Surrogate-model predictions

beta-Ga2O3, V_O-F_i pair / ML-estimated HSE06 / energy lowering upon pairing, v_O(+2) + F_i(-1) → v_O–F_i(+1) 2.14 eV
α-Al2O3 (R-3c), Na interstitial directly beside N at an interstitial site / ML-HSE06 / charge-conserving binding energy for N_i(-1) + Na_i(+1) → N_i–Na_i(0) 0.95 eV